Cu2Ni3S4 in I-42d, No. 122 by ML-HSE06 -> predicted E_gap 0.0 eV
SrZn2Ni3Sn3 in R-3m, No. 166 by ML-r2SCAN -> formation energy per atom -0.3 eV per atom
ZnIn2Te2Se2 in P1, No. 1 by ML-HSE06 -> predicted E_gap 1.7 eV
La2TiPd9 in P4/mmm, (110) surface by ML-r2SCAN -> E_vac − E_F 3.7 eV
ZnS3 in R-3, No. 148 by ML-r2SCAN+U -> conduction-band effective mass 0.8 m_e
ThMg2GePN3 in P4/nmm, P on Mg's site by ML-HSE06 (remark: further charges may be stable) -> (+/0) CTL above the VBM 1.3 eV
Ce2MoO6 in Aea2, interstitial Mg by an ML model of the study of a defect (r2SCAN, against HSE06's band edges, with one trapped carrier's self-interaction removed) (remark: further charges may be stable) -> E_f(defect) at E_F = (E_V + E_C)/2 for the most favorable chemical potentials 1.3 eV
RhO2 in contact with N-terminated diamond(111) by ML-r2SCAN with HSE06 band edges (remark: this method failed a lab check) -> n-type Schottky barrier 2.9 eV
(01-15) TiAg2 surface in R-3m, No. 166 by an ML model of the study of adsorption in HSE06+D4 (starting from r2SCAN's structures) -> energy of adsorption of sulfur from D4-corrected HSE06 -2.8 eV
amorphous silicon lanthanum oxynitride (Si0.69La0.31O1.507N0.225) by ML-r2SCAN (remark: a learned potential made the glass) -> energy of formation -2.9 eV per atom
amorphous Co0.4Fe0.4B0.16Ta0.04 alloy by ML-r2SCAN (remark: a learned potential made the glass; the modulus is about 15% above a fully relaxed glass's) -> modulus of elasticity 173 GPa
Mg16Zn7SnTe8Se16 in Pm, No. 6 by ML-HSEsol -> predicted E_gap 1.7 eV